These calculated values have been blurred a little, so none is exact

[approximate HSE06] monoclinic hafnia (P2_1/c, no. 14), Ti incorporated on the Hf sublattice complexed with Si incorporated on the Hf sublattice: E_bind for Si_{Hf}^{0} + Ti_{Hf}^{-1} → (Si_{Hf}-Ti_{Hf})^{-1} (isolated defects minus complex) = 0.77 eV